# Approximate values from a learned model for materials that may not exist

Compound & Space group & System & Method & Remark & Result \\
\hline
Co3Al2Ti3O12 & Ia-3d & - & ML-r2SCAN+U and HSE06 & - & static permittivity 28 \\
ReTl₂KBr₆ & R3, no. 146 & - & ML-HSE06 hybrid DFT & - & predicted band gap 2.1 eV \\
InAs/In₀.₆₂₅Al₀.₃₇₅Sb heterojunction on a (001) InP substrate & - & - & ML-HSE06+SOC & this method failed a lab check & hole barrier from the first layer into the second -0.8 eV \\
a-SiZrON (35.2 at.% Si, 2.2 at.% Zr, 37.5 at.% O and 25 at.% N) & - & - & ML-r2SCAN+rVV10 & a learned potential made the glass & Young's modulus 137 GPa \\
GeSe monolayer in contact with Ag(110) & - & - & ML-r2SCAN+rVV10 with HSE06 band edges & this method failed a lab check & electron barrier 0.7 eV \\
PbI₂ monolayer in contact with Nb(110) & - & - & ML-r2SCAN+rVV10 with HSE06 band edges & this method failed a lab check & electron barrier 1.1 eV \\
In₃CuP₂Te₂ & P4̄m2, no. 115 & As_P defect, in the growth that favours it most & ML-r2SCAN+rVV10 with HSE06 band edges & further charges may be stable & formation energy with Fermi level in mid gap 0.0 eV \\
Cu2NiGeS4 & P21/m & interstitial H & an ML model of the study of a defect (r2SCAN+rVV10, against HSE06's band edges) & further charges may be stable & defect's formation energy in mid-gap, under the growth that favours it 1.5 eV \\